At the ML-r2SCAN level, H in the Cu matrix (T = 500 K) shows a GB segregation free energy of -0.22 eV.

At the ML-r2SCAN with HSE06 band edges level, ScPd3 in contact with BP(001) (remark: this method failed a lab check) shows an n-SBH of 1.10 eV.

At the ML-HSE06 + SOC level, the InxGa1−xAs (x = 0.625)/In0.0625Al0.5625Ga0.375As0.4375Sb0.5625 heterojunction, pseudomorphic on GaSb(001) (remark: this method failed a lab check) shows a valence band offset (In0.625Ga0.375As relative to In0.0625Al0.5625Ga0.375As0.4375Sb0.5625) of -0.08 eV.

At the ML-r2SCAN level, Zn6Fe20Co9Pt5 (Im-3m) shows a plasma energy of 4.86 eV.

At the ML-DD-RSH-CAM level, the Ru_Mg defect in MgGa2GeN4 (I-42m) (remark: further charges may be stable) shows a (-1/0) thermodynamic transition level above the valence band edge of 4.14 eV.

According to ML-r2SCAN, Ta2HfNb3C6 (C2/m) has an estimated bandgap of 0.00 eV.

According to ML-r2SCAN+rVV10 with HSE06 band edges, a SrF2(111)/TiO2(110) (P42/mnm) junction has a valence band offset (SrF2 relative to TiO2) of -2.44 eV.

According to ML-r2SCAN, Hf2ZnRh3 (P4/mmm) has a shear modulus of elasticity of 48.8 GPa.

According to ML-r2SCAN with HSE06 band edges, the V_Cd defect in CdCaSi2As4 (I-4) (remark: further charges may be stable) has a (-1/0) thermodynamic transition level above the valence band edge of 0.10 eV.

According to ML-r2SCAN, Pt7Cu in contact with GaP(001) has an interfacial energy of -0.26 J/m^2.

According to ML-r2SCAN+rVV10, a Pd7Se4(110)/Ti8C5(01-12) junction (remark: this method failed a lab check) has an ideal work of separation of 3.31 J/m^2.

According to ML-r2SCAN with HSE06 band edges, the Al_Be defect in BeZrAsP (Cc) (remark: further charges may be stable) has a (0/+1) thermodynamic transition level above the valence band edge of 0.83 eV.

At the ML-r2SCAN+rVV10 level, KInTe2W3Se6 (P1) (T = 300 K) shows a k_L (no isotope scattering) of 2.43 W/(m·K).

According to ML-r2SCAN, a stack with a mixed oxide of niobium (75%) and scandium (25%) between amorphous SiO2 and amorphous HfO2 (remark: a learned potential made the glass; this method failed a lab check; the HfO2 is largely crystalline) has a V_t shift of -0.144 V.

According to ML-r2SCAN+U, a neutral O vacancy in MnGeO2 (P21) (O-rich) has an E_form of 3.98 eV.

At the ML-r2SCAN level, Ba3Mo2O8(OH)2 (P21/c) shows an estimated bandgap of 3.99 eV.

According to ML-r2SCAN+rVV10, RbLiHfSe3 (Cmcm) has a hole effective mass of 0.55 m₀.

At the ML-r2SCAN level, Ti6Mn5Fe (Immm) shows a plasma energy of 4.44 eV.

At the ML-r2SCAN level, a dilute Cu solute in Al (Fm-3m) shows an enthalpy of dissolution of the solute from its elemental form of -0.09 eV.

According to ML-HSE06, As on In's site in InP (F-43m) (remark: further charges may be stable) has a (0/+1) thermodynamic transition level above the valence band edge of 0.99 eV.

According to ML-r2SCAN+rVV10 with HSE06 band edges, ScRh3(110) on a CsGeI3(11-20) substrate (remark: this method failed a lab check) has an n-SBH of 0.96 eV.

At the ML-r2SCAN+rVV10 level, C6H6KNaO7 (P-1) shows a hole effective mass of 10.6 m₀.

At the ML-r2SCAN+rVV10 level, a Ni(111) coating on C-terminated ζ-Fe2N-structured W2C(110) (remark: this method failed a lab check) shows an ideal work of separation of 3.71 J/m^2.

According to ML-r2SCAN+rVV10 with HSE06 band edges, the Pb_Te defect in chalcopyrite copper indium telluride (under the most favorable growth conditions for the defect) (remark: further charges may be stable) has a midgap formation energy of 1.77 eV.

According to ML-r2SCAN, the (11-1) surface of K2Li2HfO4 (C2/m) has an ionization energy of 3.62 eV.

At the ML-r2SCAN level, the (001) surface of Sc2GeO5 (C2/c) shows a surface energy γ of 1.23 J/m^2.

At the ML-r2SCAN level, a (40-41)-oriented HfCa3 surface (P6/mmm) shows a vacuum work function of 2.83 eV.

According to ML-HSE06, a (010)-oriented K5MnS4 surface (Pmn21) (from the bulk band edges) has an ionization energy of 3.21 eV.

According to ML-r2SCAN, a (10-10)-oriented radium sulfide surface (P63/mmc) has an ionization energy of 3.96 eV.

According to ML-r2SCAN, AgIr2S4 (Fd-3m) has a plasma energy of 2.02 eV.

According to ML-r2SCAN, the (10-10) surface of MgNi4O5 (P63/mmc) has an ionization energy of 4.87 eV.

According to ML-r2SCAN, NbCr2 on Si(111), with segregated Se has an interfacial energy of 0.27 J/m^2.